Rough figures, taken from calculations and perturbed at random

Formula, Space group, Case, Functional, Result
BN, F-43m, "Be migration by the interstitial mechanism, zinc-blende, charge +2", approximate r²SCAN, migration barrier for 3D percolation 1.47 eV
ordered zinc-blende GaInAs2, P-4m2, "interstitial H diffusion, +1 charge state", approximate HSE06, migration barrier Em in the [0 1 0] direction 0.49 eV